Machine-learning estimates (not first-principles results)

We ran ML-r²SCAN+rVV10 on the Co (0001)/monolayer ZrS3 junction and found that its unrelaxed work of separation is 2.4 J/m².
We ran ML-r²SCAN+rVV10 on the Zr (0001)/monolayer arsenene junction and found that its unrelaxed work of separation is 4.1 J/m².